Machine-learning estimates, not calculations

{"compound": "Pt₂Ge₃(100) on top of cadmium tin arsenide (101)", "method": "estimated r²SCAN+rVV10", "remark": "this method failed a lab check: work of separation", "work of separation [J/m²]": 1.74}